# Properties predicted by machine learning for materials that may not exist (not simulated directly)

At the ML-r2SCAN with HSE06 band edges level, a N dopant on an O site (N_O) in Ba1 Ga2 Ge2 O8 (space group P2_1/c) (in the growth that favours it most) (remark: further charges may be stable) shows a formation energy at the VBM for charge state +2 of 0.4 eV. According to ML-r2SCAN with HSE06 band edges, La vacancy in La2MoO6 (space group C2/m) (in the growth that favours it most) (remark: further charges may be stable) has a formation energy at the VBM for charge state +2 of 1.6 eV. At the ML-r2SCAN+rVV10 with HSE06 band edges level, a native Te interstitial (Te_i) in Bi4 Ga3 In3 S6 Te9 (space group Cc) (in the growth that favours it most) (remark: further charges may be stable) shows a formation energy at the VBM for charge state +2 of 0.4 eV. At the ML-r2SCAN with HSE06 band edges level, a Si monovacancy (V_Si) in Li6 O7 Si2 (space group Pca2_1) (in the growth that favours it most) (remark: further charges may be stable) shows a formation energy at the VBM for charge state +2 of 2.1 eV. According to ML-r2SCAN with HSE06 band edges, a Bi monovacancy (V_Bi) in Bi1 Ir2 Sn1 Ti2 (space group Pm) (in the growth that favours it most) (remark: further charges may be stable) has a formation energy at the VBM for charge state +2 of 3.4 eV. According to ML-r2SCAN with HSE06 band edges, Ni on Zn's site in ZnBe3Te4 (space group P-43m) (in the growth that favours it most) (remark: further charges may be stable) has a formation energy at the VBM for charge state +2 of 1.7 eV. At the ML-r2SCAN+rVV10 with HSE06 band edges level, Se on the Sn site (Se_Sn) in Se2 Sn1 (space group I-42d) (in the growth that favours it most) (remark: further charges may be stable) shows a formation energy at the VBM for charge state +2 of 0.6 eV. According to ML-r2SCAN with HSE06 band edges, a C dopant on a Si site (C_Si) in O2 Si1 (space group P3_221) (in the growth that favours it most) (remark: further charges may be stable) has a formation energy at the VBM for charge state +2 of 1.0 eV. At the ML-r2SCAN with HSE06 band edges level, O vacancy in PdRe2O8 (space group Fddd) (in the growth that favours it most) (remark: further charges may be stable) shows a formation energy at the VBM for charge state +2 of 0.5 eV. At the ML-r2SCAN with HSE06 band edges level, S on F's site in ZnAu2F8 (space group P21/c) (in the growth that favours it most) (remark: further charges may be stable) shows a formation energy at the VBM for charge state +2 of 3.2 eV. At the ML-r2SCAN with HSE06 band edges level, a N dopant on an O site (N_O) in zircon-type HfSiO4 (in the growth that favours it most) (remark: further charges may be stable) shows a formation energy at the VBM for charge state +2 of 0.1 eV. According to ML-r2SCAN with HSE06 band edges, a native Sr interstitial (Sr_i) in Mg2 Sr1 Te3 (space group P-3m1) (in the growth that favours it most) (remark: further charges may be stable) has a formation energy at the VBM for charge state +2 of 0.1 eV. According to ML-r2SCAN with HSE06 band edges, a C dopant on an O site (C_O) in La1 O12 Sb5 (space group R-3m) (in the growth that favours it most) (remark: further charges may be stable) has a formation energy at the VBM for charge state +2 of 1.5 eV. At the ML-r2SCAN with HSE06 band edges level, a Ca monovacancy (V_Ca) in Ca2 Mg1 O6 Te1 (space group C2/m) (in the growth that favours it most) (remark: further charges may be stable) shows a formation energy at the VBM for charge state +2 of 2.7 eV. According to ML-r2SCAN with HSE06 band edges, an O monovacancy (V_O) in O7 Sr1 Y4 (space group P2) (in the growth that favours it most) (remark: further charges may be stable) has a formation energy at the VBM for charge state +2 of -6.8 eV. At the ML-r2SCAN with HSE06 band edges level, a native Na interstitial (Na_i) in Na1 O3 Ta1 (space group P4/mbm) (in the growth that favours it most) (remark: further charges may be stable) shows a formation energy at the VBM for charge state +2 of -2.4 eV. At the ML-r2SCAN+rVV10 with HSE06 band edges level, S on Si's site in Na2SiS3 (space group P-1) (in the growth that favours it most) (remark: further charges may be stable) shows a formation energy at the VBM for charge state +2 of 0.3 eV. According to ML-r2SCAN with HSE06 band edges, an In dopant on a Sr site (In_Sr) in H2 Sr1 (space group Pnma) (in the growth that favours it most) (remark: further charges may be stable) has a formation energy at the VBM for charge state +2 of -0.7 eV. At the ML-r2SCAN with HSE06 band edges level, a native O interstitial (O_i) in Ca6 K2 O15 Si4 (space group P2/c) (in the growth that favours it most) (remark: further charges may be stable) shows a formation energy at the VBM for charge state +2 of 1.4 eV. At the ML-r2SCAN with HSE06 band edges level, a Mg dopant on a Ga site (Mg_Ga) in Al1 Ga1 P2 (space group P-4m2) (in the growth that favours it most) (remark: further charges may be stable) shows a formation energy at the VBM for charge state +2 of 2.1 eV. According to ML-r2SCAN with HSE06 band edges, a P monovacancy (V_P) in Ag1 Ba1 P1 (space group P6_3/mmc) (in the growth that favours it most) (remark: further charges may be stable) has a formation energy at the VBM for charge state +2 of 1.4 eV. At the ML-r2SCAN with HSE06 band edges level, a native Ba interstitial (Ba_i) in Ba1 Sc2 Se4 (space group Pnma) (in the growth that favours it most) (remark: further charges may be stable) shows a formation energy at the VBM for charge state +2 of 2.0 eV. According to ML-r2SCAN with HSE06 band edges, a native O interstitial (O_i) in Ca1 O3 Se1 (space group P2_1/m) (in the growth that favours it most) (remark: further charges may be stable) has a formation energy at the VBM for charge state +2 of 1.5 eV. According to ML-r2SCAN+rVV10 with HSE06 band edges, a native S interstitial (S_i) in Cd3 Hg1 S4 (space group P-43m) (in the growth that favours it most) (remark: further charges may be stable) has a formation energy at the VBM for charge state +2 of 0.8 eV.